{"formula": "crystalline Hf3MoN4 on amorphous HfO2", "xc": "ML-DFT-r2SCAN", "remark": "a learned potential made the glass; this method failed a lab check", "effective workfunction Φ_eff [eV]": 3.7}